Machine-learning estimates, not calculations

{"compound": "α-Al2O3", "system": "Be on Al's site next to Li on Al's site", "method": "ML-predicted HSE06", "defect-pair binding energy for Be_Al(-1) + Li_Al(0) → Be_Al–Li_Al(-1) [eV]": 0.8}
{"compound": "bulk 2H-WS2", "system": "Ag replacing a W atom next to a Co_i interstitial", "method": "estimated HSE06", "association energy for Ag_W(-1) + Co_i(+1) → Ag_W–Co_i(0) [eV]": 0.89}
{"compound": "zinc-blende AlAs", "space_group": "F-43m", "system": "1NN complex of the F interstitial with Zr substituting for Al", "method": "estimated HSE06", "neutral complex dissociation energy [eV]": 2.4}
{"compound": "CuAu-I ordered InGaAs2", "space_group": "P-4m2", "system": "vacancy of As next to a vacancy of In, an ordered alloy", "method": "estimated HSE06", "complex binding energy, v_As(+1) + v_In(-2) + e⁻ → v_As–v_In(-2) [eV]": 1.45}
{"compound": "rutile TiO2", "system": "C on O's site next to a vacancy of O", "method": "ML-HSE06", "binding energy (positive if they attract) (C_O(+6) + v_O(+2) → C_O–v_O(+8)) [eV]": -0.08}
{"compound": "ZnTe", "system": "interstitially diffusing Co [-1], zinc-blende", "method": "estimated r2SCAN", "kinetic barrier to long-range diffusion [eV]": 0.52}
{"compound": "rutile GeO2", "system": "+2 state of interstitial Be atoms", "method": "ML-r2SCAN", "kinetic barrier to long-range diffusion [eV]": 0.73}
{"compound": "BeO", "space_group": "P63mc", "system": "Cu(i) carrying total charge +2, wurtzite", "method": "estimated r2SCAN", "rate-limiting migration barrier [eV]": 0.93}
{"compound": "bulk 2H-MoS2", "system": "substitutional Hf on the Mo site with substitutional Ta on the Mo site as its nearest neighbour", "method": "estimated HSE06", "remark": "shallow levels aren't counted", "transition level above valence band (-1/-2) [eV]": 0.58}
{"compound": "α-SnO", "space_group": "P4/nmm", "system": "Mg replacing a Sn atom next to substitutional P on the O sublattice", "method": "estimated HSE06", "remark": "shallow levels aren't counted", "transition level above valence band (0/-1) [eV]": 0.32}
{"compound": "β-Ga2O3", "system": "nearest-neighbor pair of a Cl atom at an interstitial site and a Ta_Ga substitution", "method": "ML-estimated HSE06", "binding energy (positive if they attract) (Ta_Ga(+2) + Cl_i(+1) → Ta_Ga–Cl_i(+3)) [eV]": -0.58}
{"compound": "ZnO", "space_group": "P63mc", "system": "interstitial barium diffusion, wurtzite, charge +2", "method": "ML-estimated HSE06", "rate-limiting migration barrier [eV]": 0.69}